# ML estimates (not calculations)

La2CdN (Cmcm) by ML-r²SCAN → predicted bandgap 0.0 eV
ErIr3Mn2 (P3m1) by ML-r²SCAN (remark: 4f levels left out) → predicted bandgap 0.0 eV
Fe6Co2Al (P-3m1) by ML-PBEsol → predicted bandgap 0.0 eV
Mn2CoSn3 (Cmmm) by ML-r²SCAN → predicted bandgap 0.0 eV